Values estimated by a neural network for materials that may not exist (not first-principles results).

Calculations on a neutral gallium vacancy defect in orthorhombic La<sub>2</sub>MgGa<sub>3</sub> (space group No. 69) (Ga-rich) with ML-r²SCAN yield a formation energy E<sub>f</sub> of 2.03 eV.